A fitted model's guesses for materials that may not exist (not first-principles results).

When a neutral V<sub>As</sub> center in RhAsS (R3, rhombohedral) (in the arsenic-rich limit) is calculated with ML-r2SCAN+rVV10, the formation energy E<sub>f</sub> is 3.56 eV.

We ran ML-r2SCAN on a neutral V<sub>O</sub> center in WBi<sub>2</sub>O<sub>6</sub> (P2/c, monoclinic) (in the oxygen-rich limit) and found that its formation energy E<sub>f</sub> is 3.79 eV.

When a neutral V<sub>Y</sub> center in InYGa<sub>2</sub> (Fm-3m, cubic) (in the yttrium-rich limit) is calculated with ML-r2SCAN, the formation energy E<sub>f</sub> is 2.26 eV.

We ran ML-r2SCAN on a neutral V<sub>Sb</sub> center in BaSb<sub>2</sub> (P-3m1, trigonal) (in the antimony-rich limit) and found that its formation energy E<sub>f</sub> is 0.57 eV.

We ran ML-r2SCAN on a neutral V<sub>Se</sub> center in Cu<sub>2</sub>GeSe<sub>3</sub> (Cc, monoclinic) (in the selenium-rich limit) and found that its formation energy E<sub>f</sub> is 1.58 eV.

When a neutral Co vacancy in TiFeCoPt (F-43m) (Co-rich) is calculated with ML-r2SCAN, the formation energy E<sub>f</sub> is 0.97 eV.

When a neutral V<sub>S</sub> center in Rh<sub>2</sub>CuS<sub>4</sub> (Fd-3m, cubic) (in the sulfur-rich limit) is calculated with ML-r2SCAN, the formation energy E<sub>f</sub> is 2.14 eV.

When a neutral V<sub>Sc</sub> center in BeSc<sub>2</sub>Si (P2<sub>1</sub>/m, monoclinic) (in the scandium-rich limit) is calculated with ML-r2SCAN, the formation energy E<sub>f</sub> is 3.12 eV.

We ran ML-r2SCAN on a neutral V<sub>N</sub> center in Zr<sub>6</sub>SN (R32, rhombohedral) (in the nitrogen-rich limit) and found that its formation energy E<sub>f</sub> is 4.01 eV.

When a neutral V<sub>Sr</sub> center in PdSr<sub>2</sub>Si (R3m, rhombohedral) (in the strontium-rich limit) is calculated with ML-r2SCAN, the formation energy E<sub>f</sub> is 2.14 eV.

When a neutral V<sub>Cd</sub> center in Sc<sub>2</sub>CdS<sub>4</sub> (C2/m, monoclinic) (in the cadmium-rich limit) is calculated with ML-r2SCAN, the formation energy E<sub>f</sub> is 2.92 eV.

When a neutral V<sub>Mg</sub> center in GaAgMg<sub>2</sub> (P4/mmm, tetragonal) (in the magnesium-rich limit) is calculated with ML-r2SCAN, the formation energy E<sub>f</sub> is 0.65 eV.

When a neutral V<sub>F</sub> center in TaPb<sub>3</sub>F<sub>11</sub> (P1, triclinic) (in the fluorine-rich limit) is calculated with ML-r2SCAN, the formation energy E<sub>f</sub> is 5.02 eV.

When a neutral V<sub>Na</sub> center in Na<sub>4</sub>AgGeAs<sub>3</sub>Pd (P4mm, tetragonal) (in the sodium-rich limit) is calculated with ML-r2SCAN, the formation energy E<sub>f</sub> is 1.65 eV.

We ran ML-r2SCAN on a neutral V<sub>Fe</sub> center in IrFeCr<sub>2</sub> (Immm, orthorhombic) (in the iron-rich limit) and found that its formation energy E<sub>f</sub> is 1.99 eV.

We ran ML-r2SCAN on a neutral V<sub>N</sub> center in MgGeN<sub>2</sub> (I-42d, tetragonal) (in the nitrogen-rich limit) and found that its formation energy E<sub>f</sub> is 3.56 eV.

We ran ML-r2SCAN on a neutral V<sub>Li</sub> center in LiGe<sub>3</sub>P<sub>3</sub> (Pbam, orthorhombic) (in the lithium-rich limit) and found that its formation energy E<sub>f</sub> is 2.48 eV.

We ran ML-r2SCAN on a neutral V<sub>Zr</sub> center in Hg<sub>2</sub>Zr<sub>6</sub>C<sub>5</sub> (R-3m, rhombohedral) (in the zirconium-rich limit) and found that its formation energy E<sub>f</sub> is 5.28 eV.

When a neutral V<sub>Zn</sub> center in ZnO (Pbcm, orthorhombic) (in the zinc-rich limit) is calculated with ML-r2SCAN+rVV10, the formation energy E<sub>f</sub> is 5.57 eV.

When a neutral V<sub>Ag</sub> center in AgCu<sub>4</sub>Y (F-43m, cubic) (in the silver-rich limit) is calculated with ML-r2SCAN, the formation energy E<sub>f</sub> is 1.34 eV.

When a neutral V<sub>Y</sub> center in Au<sub>9</sub>Al<sub>13</sub>ZrY<sub>4</sub> (P-6m2, hexagonal) (in the yttrium-rich limit) is calculated with ML-r2SCAN, the formation energy E<sub>f</sub> is 3.55 eV.

We ran ML-r2SCAN on a neutral V<sub>Ba</sub> center in HfCaBa<sub>3</sub>O<sub>6</sub> (R-3c, rhombohedral) (in the barium-rich limit) and found that its formation energy E<sub>f</sub> is 8.45 eV.

We ran ML-r2SCAN on a neutral V<sub>Y</sub> center in Zn<sub>3</sub>Cu<sub>5</sub>Y<sub>4</sub> (Pm, monoclinic) (in the yttrium-rich limit) and found that its formation energy E<sub>f</sub> is 2.44 eV.

We ran ML-r2SCAN on a neutral V<sub>S</sub> center in ordered OsSe<sub>0.25</sub>S<sub>1.75</sub> (R3, rhombohedral) (in the sulfur-rich limit) and found that its formation energy E<sub>f</sub> is 3.68 eV.

We ran ML-HSE06 on a neutral V<sub>O</sub> center in Ta<sub>4</sub>Pt<sub>3</sub>HgO<sub>14</sub> (R-3m, rhombohedral) (in the oxygen-rich limit) and found that its formation energy E<sub>f</sub> is 2.48 eV.

When a neutral V<sub>Cu</sub> center in Pt<sub>3</sub>Pd<sub>3</sub>AgCuY<sub>8</sub> (P4<sub>2</sub>/m, tetragonal) (in the copper-rich limit) is calculated with ML-r2SCAN, the formation energy E<sub>f</sub> is 0.53 eV.

We ran ML-r2SCAN on a neutral Se vacancy in YAlSe3 (Cmcm) (Se-rich) and found that its formation energy E<sub>f</sub> is 2.97 eV.

When a neutral V<sub>Cu</sub> center in CuGd<sub>3</sub>O<sub>6</sub> (P-1, triclinic) (in the copper-rich limit) is calculated with ML-r2SCAN, the formation energy E<sub>f</sub> is 4.45 eV.

When a neutral V<sub>Bi</sub> center in BiSb<sub>3</sub>Se<sub>6</sub> (P2<sub>1</sub>/m, monoclinic) (in the bismuth-rich limit) is calculated with ML-r2SCAN, the formation energy E<sub>f</sub> is 1.90 eV.

When a neutral V<sub>Ca</sub> center in Ga<sub>2</sub>PdCa (Cmcm, orthorhombic) (in the calcium-rich limit) is calculated with ML-r2SCAN, the formation energy E<sub>f</sub> is 2.72 eV.

When a neutral V<sub>Mo</sub> center in Zn<sub>2</sub>Pd<sub>9</sub>Mo (Pbcn, orthorhombic) (in the molybdenum-rich limit) is calculated with ML-r2SCAN, the formation energy E<sub>f</sub> is 1.33 eV.

We ran ML-r2SCAN on a neutral V<sub>Bi</sub> center in Bi<sub>6</sub>ZrTi<sub>5</sub> (P-43m, cubic) (in the bismuth-rich limit) and found that its formation energy E<sub>f</sub> is 2.31 eV.